formula; symmetry; case; method; remark; result
GaAs0.75Sb0.25/Al0.5625Ga0.4375Sb heterojunction on a (001) GaAs substrate; -; -; ML-HSE06 + spin-orbit coupling; this method failed a lab check; conduction-band offset (Al0.5625Ga0.4375Sb minus GaAs0.75Sb0.25) 0.02 eV
BiCoMnO5; Pbam; -; ML-r²SCAN+U; -; elastic shear modulus 78 GPa
CoSn(0001) (P6/mmm)/CaSe(100) (Fm-3m) stack; -; -; ML-r²SCAN+rVV10 with HSE06 band edges; this method failed a lab check; Schottky barrier height for electrons 0.85 eV
LaGa0.25Y0.75O3/SrHfO3 heterojunction on a (001) LaScO3 substrate; -; -; an ML model of a dielectric-dependent hybrid + spin-orbit coupling; this method failed a lab check; conduction-band offset (SrHfO3 minus LaGa0.25Y0.75O3) -0.58 eV
Cd2MgS3; Imm2; Au_Mg; an ML model of the study of a defect (r²SCAN, against HSE06's band edges, with one trapped carrier's self-interaction removed); further charges may be stable; ΔH_f of the defect at E_F = E_VBM + E_g/2 in its most favorable growth limit 1.13 eV
bilayer Bi3Nb4; -; -; ML-r²SCAN+rVV10; this method failed a lab check; ideal work of separation 0.430 J/m2
Ba6Re3Sn4Bi8Rh9; P1; -; ML-r2SCAN meta-GGA; -; Drude plasma frequency 1.60 eV
Ca3MoO6; C2/m; Mo and Ca on each other's sites, charge: 0; ML-r2SCAN meta-GGA; -; site-exchange energy for two neighboring atoms 2.65 eV
Ti4Ni2Sn2O13; R-3c; -; ML-r²SCAN+U; -; estimated E_gap 0.31 eV
In7SnP9S34; P21/c; -; ML-r²SCAN+rVV10; -; m_h* 4.0 m_e
Mg2Au8Sn; Immm; -; ML-r2SCAN meta-GGA; -; ρ(300 K) 13.3 μΩ cm
Al0.49Si0.47Y0.04OxNy glass (N/(N+O) = 0.4); -; -; ML-r2SCAN meta-GGA; a learned potential made the glass; estimated electronic band gap taking tail states into account 3.36 eV
Y3Ti8Te6Ir7; I4/mmm; (001) surface; ML-r²SCAN+rVV10; -; vacuum work function 4.03 eV
NdB3O6; P21/c; (0 1 0)-oriented surface; ML-r2SCAN meta-GGA; 4f levels left out; E_vac − E_VBM 6.84 eV
GaSb/Si0.875Sn0.125 on Zn0.1875Mg0.8125S(110); -; -; ML-HSE06 + spin-orbit coupling; this method failed a lab check; conduction-band offset (Si0.875Sn0.125 minus GaSb) -0.23 eV
Ge19Sb6Se5Si20Te50 glass; -; -; ML-r²SCAN+D3; a learned potential made the glass; per-atom formation energy 0.02 eV per atom
Mg2HfIn4Pb; Pmn21; -; ML-r2SCAN meta-GGA; -; estimated E_gap 0.00 eV
ZnYO2; R-3m; -; ML-r²SCANh; -; enthalpy of formation -2.64 eV per atom
P4/mmm MnAl(101) on P63/mmc LiO(0001); -; -; ML-r²SCAN+rVV10 with HSE06 band edges; this method failed a lab check; Schottky barrier height for electrons 3.54 eV
Fm-3m ZrN(100) on I41md NbAs(001), fit 2; -; -; ML-r²SCAN+rVV10; this method failed a lab check; work of separation W_sep 2.94 J/m2
iridium containing dissolved carbon at 400 kelvin; -; -; ML-r2SCAN meta-GGA; -; grain boundary segregation free energy -1.24 eV
face-centered cubic Au; -; dilute Pt solute; ML-r2SCAN meta-GGA; -; E_sol relative to the pure solute element 0.05 eV
Mg4Zn4Te7S; P1; S and Te on each other's sites, charge: 0; ML-r2SCAN meta-GGA; -; site-exchange energy for two neighboring atoms -0.05 eV
C0.96Si0.04 glass (2.985 g/cc); -; -; ML-r²SCAN+rVV10; a learned potential made the glass; Young's modulus 589 GPa
ordered Zn0.5Cd0.5P2S3O3; P21/c; -; ML-r2SCAN meta-GGA; -; m_h* 4.1 m_e
La4Ni5Zn; P4/mmm; interstitial Ni diffusion, path: the easiest; ML-r²SCAN on a learned potential's paths; -; migration barrier E_m 0.55 eV
Fm-3m Al(111) on P-3m1 La2O2S(0001); -; -; ML-r²SCAN+rVV10 with HSE06 band edges; this method failed a lab check; Schottky barrier height for electrons 0.86 eV
Mg3Ti9Au2O20; P4/mmm; -; ML-r²SCAN+U; -; static ε_r 27.2
Ho7V8BO32; I-4; (101) surface; ML-r2SCAN meta-GGA; -; specific surface energy 1.02 J/m2
amorphous Si45Mg33Sc22 oxynitride with 20% N; -; -; an ML model of a learned potential; -; mass per unit volume 2.97 g/cm³
Sr2SbSe; C2/m; -; ML-r²SCAN+rVV10; -; enthalpy of formation -1.69 eV per atom
SmAlO3; C2/c; (2 2 -1)-oriented surface; ML-r2SCAN meta-GGA; -; specific surface energy 1.33 J/m2